Surrogate-model predictions

cubic Pt(100)/tetragonal BiOCl(001) by ML-predicted r²SCAN+rVV10 (remark: this method failed a lab check: work of separation) -> work of separation per unit area 0.7 J m⁻²
hexagonal AlN(11-20)/rhombohedral MgPdF6(01-12) by ML-predicted r²SCAN+rVV10 -> work of separation per unit area 2.26 J m⁻²
I41md TaP(103) on Im-3m V(110) by ML-predicted r²SCAN+rVV10 -> work of separation per unit area 4.54 J m⁻²
cubic ThN(100)/cubic Co2FeSi(100) by ML-predicted r²SCAN+rVV10 -> work of separation per unit area 3.31 J m⁻²
Cmcm YGe3(010) on Pnma SrHfO3(101) by ML-predicted r²SCAN+rVV10 (remark: this method failed a lab check: work of separation) -> work of separation per unit area 2.42 J m⁻²
cubic Pt(111)/cubic Li3Sb(111) by ML-predicted r²SCAN+rVV10 (remark: this method failed a lab check: work of separation) -> work of separation per unit area 1.88 J m⁻²
cubic YNi2(110)/hexagonal Ru(10-11) by ML-predicted r²SCAN+rVV10 -> work of separation per unit area 4.62 J m⁻²
tetragonal Pt2Si(112)/tetragonal Zr2Si(211) by ML-predicted r²SCAN+rVV10 -> work of separation per unit area 3.64 J m⁻²